{"compound": "CaMgO6Si2", "space_group": "No. 15", "system": "substitutional nitrogen on the oxygen site", "method": "ML-DD-RSH-CAM", "remark": "further charges may be stable", "acceptor ionization energy (0/-) [eV]": 4.26}
{"compound": "KTaO3/SrSnO3 heterostructure, coherently strained to (001)-oriented PbSnO3", "method": "an ML model of a dielectric-dependent hybrid with spin–orbit coupling", "remark": "this method failed a lab check", "conduction band offset Ec(SrSnO3) − Ec(KTaO3) [eV]": 0.05}